Read every value below as a machine-learned estimate of what the stated method would give, not as a calculation or measurement. Some random noise has been added.

Entry for a complex of one Cl atom in an interstitial position and As at a site normally held by C at nearest-neighbour separation in diamond: ML-predicted HSE06 binding energy (drop in energy from two distant neutral defects to one neutral pair) = 3.9 eV.
Method: ML-predicted r2SCAN; property: work of separation (relaxed separated slabs minus the joined interface, per unit area, with the impurity on its preferred side); structure: In(101) on wurtzite-type ZnO(11-20) with Cl at an areal density of 12.1 nm^-2 between them (remark: not checked against measurements); value: 0.7 J/m².
Turning to an interface holding 2.6 atoms of N per square nanometre between Tl(0001) and PtSi(011) (MnP structure) (remark: this method has passed no lab check, and failed one on pairs that react), the ML-predicted r2SCAN+rVV10 relaxed interfacial work of separation amounts to about 1.7 J/m2.
Using ML-predicted r2SCAN, we find that the work of separation (relaxed separated slabs minus the joined interface, per unit area, with the impurity on its preferred side) for a layer of Ti(0001) on a substrate of rock salt-type ScN(001) with H impurities at 4.0e14 cm⁻² sandwiched between them (remark: not checked against measurements) is 3.02 J/m2.
The segregation energy per dopant atom for one Hf atom in an interstitial position at the NiGe (MnP type)/Si(001) interface (remark: an idealized interface), according to ML-predicted r2SCAN, is -2.87 eV.
Our ML-predicted r2SCAN+rVV10 estimate of the work of adhesion (energy per area to part the interface into relaxed surfaces, leaving the impurity where the energy is lower) for the Cu(111)-on-Sc-ended aluminium diboride-type ScB2(0001) interface carrying F at a dose of 9.1e14 cm^-2 (remark: this method has passed no lab check, and failed one on pairs that react) is 0.6 J/m².
For reference, the ML-predicted r2SCAN interface segregation energy (lowest-energy interface site minus semiconductor bulk site) for Se on a host lattice site at the interface of Pt3Si on Ge(111) (remark: an idealized interface) is about -1.34 eV.
Property: segregation energy per atom (most stable interface position minus a position inside the semiconductor); system: the Pd_i defect sitting between the CaGe2 film and the Si(111) surface (remark: an idealized interface); ML-predicted r2SCAN value: -1.0 eV.
ML-predicted r2SCAN segregation energy (minimum dopant energy over interface sites minus its energy within the semiconductor) for S on the Si sublattice at the interface of Si(110) with an overlayer of Pt3In (relaxed from COD 9009698) (remark: an idealized interface): -1.98 eV.
Method: ML-predicted HSE06; property: binding energy (separated minus paired, all defects neutral); structure: the first-neighbour pair formed by an extra vanadium atom between lattice sites and substitutional Na on the Ge site in SiGe (F-43m); value: 2.5 eV.
What does ML-predicted HSE06 give for the neutral binding energy (referenced to the two isolated neutral defects, positive if pairing is favoured) of the nearest-neighbour pair of the Sc-on-Ti substitution and an empty O lattice site in anatase TiO2? 2.9 eV.
With the ML-predicted r2SCAN functional, the minimum segregation energy (interface minus semiconductor interior, at the most favourable site) for the Cr interstitial at the junction of amorphous Ga0.9Al0.1O1.5 and Si(001) (remark: an idealized interface; a learned potential made the glass) works out to about -0.10 eV.
Note that the ML-predicted HSE06 pair stabilization energy (energy saved by combining two neutral defects into a neutral complex) for the nearest-neighbour pair of O on a host lattice site and Pd at an interstitial site in germanium is 1.6 eV.
ML-predicted r2SCAN relaxed work of adhesion for the Be(0001)/B-ended NbB2(0001) (aluminium diboride structure) interface with B at 1/2 monolayer coverage (remark: not checked against measurements): 2.0 J/m2.
With exchange and correlation described by ML-predicted HSE06, the pair dissociation energy (energy needed to split the neutral pair into isolated neutral defects) for the Cd-on-Si substitution and one F atom in an interstitial position in adjacent positions in the SiGe (F-43m) lattice is 1.1 eV.
ML-predicted HSE06 defect binding energy (pair and separate parts all uncharged, positive means bound) for the Pd_i defect with Al at a site normally held by Si as its nearest neighbour in SiGe (F-43m): 1.2 eV.
Estimated neutral-state binding energy for Br substituting for Ge next to the Ru-on-Ge substitution in SiGe (ML-predicted HSE06): 1.50 eV.
With ML-predicted r2SCAN, the relaxed separation work for rock salt-type MgO(110) coated with Re(0001), with 12.6 atoms of B per square nanometre at the boundary (remark: not checked against measurements) is 2.3 J/m².
